Estimates for ideal, clean interfaces

[ML-predicted r²SCAN+rVV10] Pm-3n V3Sn(100) on R-3m Al4C3(0001) (remark: this method failed a lab check: work of separation): work of separation W_sep = 1.89 J m-2
[ML-predicted r²SCAN+rVV10] Ca(111) on W-ended W2B(001) (CuAl2 structure) (remark: this method has passed no lab check, and failed one on pairs that react): work of separation W_sep = 2.44 J m-2
[ML-predicted r²SCAN+rVV10] orthorhombic indium vanadate (010) on top of trigonal hafnium diselenide (0001): work of separation W_sep = 0.24 J m-2
[ML-predicted r²SCAN+rVV10] P6/mmm NbAu2(10-11) on I-4 ZnGa2S4(100) (remark: this method failed a lab check: work of separation): work of separation W_sep = 1.33 J m-2
[ML-predicted r²SCAN+rVV10] rhombohedral aluminum fluoride (101̄1) on top of trigonal BaMg₂Bi₂(0001): work of separation W_sep = 1.05 J m-2
[ML-predicted r²SCAN+rVV10] Fm-3m Rh(111) on R-3m ScAlCO(01-12) (remark: this method failed a lab check: work of separation): work of separation W_sep = 2.02 J m-2
[ML-predicted r²SCAN+rVV10] cubic MgAu(111) on top of trigonal nickel ditelluride (0001): work of separation W_sep = 1.04 J m-2
[ML-predicted r²SCAN+rVV10] rock-salt holmium monosulfide (100) on top of C15 YPt₂(111): work of separation W_sep = 2.17 J m-2
[ML-predicted r²SCAN+rVV10] hexagonal molybdenum ditelluride (0001) on top of tetragonal scandium vanadate (100): work of separation W_sep = 0.37 J m-2
[ML-predicted r²SCAN+rVV10] Fm-3m Pb(100) on R-3m NaYS2(10-14) (remark: this method failed a lab check: work of separation): work of separation W_sep = 0.45 J m-2
[ML-predicted r²SCAN+rVV10] ruthenium(0001)/zirconium disilicide (001) (C49 type) interface (remark: this method has passed no lab check, and failed one on pairs that react): work of separation W_sep = 4.27 J m-2
[ML-predicted r²SCAN+rVV10] TiAl(101) on LaGaO3(010) (orthorhombic perovskite structure) (remark: this method failed a lab check: a work of adhesion's change between two substrates): work of separation W_sep = 2.86 J m-2
[ML-predicted r²SCAN+rVV10] L10 NbIr(101) on top of hexagonal tantalum disilicide (101̄0): work of separation W_sep = 4.06 J m-2
[ML-predicted r²SCAN+rVV10] bcc niobium(110) on top of cubic CoGa(110): work of separation W_sep = 4.22 J m-2
[ML-predicted r²SCAN+rVV10] Fd-3m HfW2(110) on Pnma Sb2S3(100) (remark: this method failed a lab check: work of separation): work of separation W_sep = 3.57 J m-2
[ML-predicted r²SCAN+rVV10] cubic lanthanum oxide (110) on top of orthorhombic lanthanum scandate (100): work of separation W_sep = 1.63 J m-2